These calculated values have been blurred a little, so none is exact.

For the charge-state transition level (+1/0) referenced to the VBM of oxygen-site nitrogen next to aluminum-site silicon in theta-alumina, approximate r²SCAN yields 1.1 eV.
For reference, the approximate r²SCAN energy of segregation to the interface from within In0.5Al0.5As for S_As at the In0.5Al0.5As/In0.5Ga0.5As(001) interface (areal density 1.44 × 10¹⁴ cm⁻²) is about 0.0 eV.
Note on Cu on Zn's site next to S on O's site in wurtzite ZnO (P63mc) (remark: Cu_Zn–S_O can rearrange into a lower defect): binding energy Eb (Cu(Zn)^+1 + S(O)^0 → (Cu(Zn)–S(O))^+1, > 0 is attractive) with approximate r²SCAN is 0.28 eV.
Approximate HSE06 puts the binding energy Eb (neutral defects, > 0 is attractive) for lanthanum-site yttrium next to a vacancy on the lanthanum sublattice in hexagonal lanthanum oxide (remark: the host may rearrange around Y_La–v_La(0); the host may rearrange around v_La(0)) at 0.03 eV.
For Sn replacing Ge or Si at the interface between Ge and the Si(001) substrate (areal density 0.84 × 10¹⁴ cm⁻²), approximate r²SCAN gives the segregation energy relative to bulk germanium as about 0.0 eV.
The short answer is that the approximate HSE06 binding energy Eb (neutral defects, > 0 is attractive) for silicon-site aluminum next to silicon-site arsenic in quartz (silica) (P3_221, trigonal) is about 4.47 eV.
The table lists the approximate r2SCAN+rVV10 with HSE06 band edges conduction band offset Ec(FeGa3) − Ec(Rb2HgO2) for tetragonal Rb2HgO2(001) covered by tetragonal FeGa3(001) as 0.14 eV.
For the interface between PdSi and ZnSe(110) (remark: this method failed a lab check: a barrier's change between two contacts on one III–V crystal; this method failed a lab check: a barrier's change between two nitrides or other such compounds on Si or Ge), we find the approximate r2SCAN with HSE06 band edges p-type SBH to be about 1.68 eV.
The approximate r²SCAN functional places the upper bound to the energy barrier for migration in three dimensions for Pd migration by the interstitial mechanism in Al2O3 (C2/m, θ-phase, charge 0) at 3.39 eV.
The approximate r2SCAN+rVV10 with HSE06 band edges prediction for the valence band offset Ev(HfO2) − Ev(InSe) of InSe(0001) [P6_3/mmc] covered by cubic HfO2(111) is about -2.54 eV.
Question: For Sb for Si in plane 3 (site 1, with 3 Ge and 1 Si as neighbours) at a contact of amorphous Ti0.50(Si,Ge)0.50 on Si0.5Ge0.5, sample 7, what is the electron injection barrier shift in approximate r2SCAN (VASP, unrelaxed)? Answer: about -0.98 eV.
What does approximate HSE06 give for the charge-state transition level (+5/+4) referenced to the VBM of C on O's site next to Hf on Al's site in α-Al2O3 (R-3c) (remark: C_O–Hf_Al(+5) may not be converged; C_O–Hf_Al(+4) may not be converged; the host may rearrange around C_O–Hf_Al(+4); the host may rearrange around C_O–Hf_Al(+5))? about 0.6 eV.
The predicted n-type SBH for Y3Si5 on Si(110), with segregated N (remark: this method failed its lab check), using approximate r2SCAN with HSE06 band edges, is 0.28 eV.
Property: dopant energy in bulk In0.5Al0.5As relative to bulk In0.5Ga0.5As; system: Fe in place of Al, Ga or In at the interface of In0.5Al0.5As on In0.5Ga0.5As(001) (1.44×10¹⁴ per cm²); approximate r²SCAN value: about 0.06 eV.
We consider the Se-for-Ge substitution on the amorphous side of the Ti0.50(Si,Ge)0.50/Si0.5Ge0.5 junction (sample 1, site 3, local environment: 3 Ti, 1 Ge, 2 Si), for which the approximate r2SCAN (VASP, relaxed) electron injection barrier shift is about 0.01 eV.
According to approximate r²SCAN, the E_rel (lowest found at r = 4.37 Å, q = 0, zero at the nearest pair) for aluminum-site beryllium next to aluminum-site titanium in w-aluminum nitride equals about 0.26 eV.
